Values estimated by a neural network for possibly hypothetical materials (not first-principles results)

| compound | functional | remark | CBO (second layer − the first layer) [eV] |
|---|---|---|---|
| InAs/Hg₀.₁₂₅Mg₀.₈₇₅Te heterostructure, (001) orientation, at the in-plane lattice constant of CdTe | ML-HSE06 + spin-orbit coupling | this method failed a lab check | 1.70 |
| In₀.₈₁₂₅Ga₀.₁₈₇₅As/Al₀.₅₆₂₅Ga₀.₄₃₇₅As₀.₄₃₇₅Sb₀.₅₆₂₅ heterostructure, (110) orientation, at the in-plane lattice constant of InAs | ML-HSE06 + spin-orbit coupling | this method failed a lab check | 1.01 |
| In₀.₂₅Al₀.₇₅P/Al₀.₃₇₅Ga₀.₆₂₅As heterostructure, (001) orientation, at the in-plane lattice constant of GaP | ML-HSE06 + spin-orbit coupling | this method failed a lab check | 0.37 |
| In₀.₅Al₀.₅As₀.₅₆₂₅Sb₀.₄₃₇₅/In₀.₂₅Ga₀.₇₅Sb heterostructure, (001) orientation, at the in-plane lattice constant of GaSb | ML-HSE06 + spin-orbit coupling | this method failed a lab check | -0.02 |
| In₀.₅₆₂₅Ga₀.₄₃₇₅Sb/Hg₀.₀₆₂₅Zn₀.₉₃₇₅Te heterostructure, (001) orientation, at the in-plane lattice constant of GaAs₀.₃₁₂₅Sb₀.₆₈₇₅ | ML-HSE06 + spin-orbit coupling | this method failed a lab check | 0.64 |
| Al₀.₁₈₇₅Ga₀.₈₁₂₅As/Al₀.₉₃₇₅Ga₀.₀₆₂₅As₀.₈₁₂₅P₀.₁₈₇₅ heterostructure, (001) orientation, at the in-plane lattice constant of GaAs | ML-HSE06 + spin-orbit coupling | this method failed a lab check | -0.10 |
| GaAs0.125Sb0.875/In0.125Al0.875Sb on InAs(001) | ML-HSE06 + spin-orbit coupling | this method failed a lab check | 0.54 |
| In₀.₃₁₂₅Ga₀.₆₈₇₅As/Hg₀.₅Mg₀.₅Se heterostructure, (001) orientation, at the in-plane lattice constant of InP | ML-HSE06 + spin-orbit coupling | this method failed a lab check | -0.08 |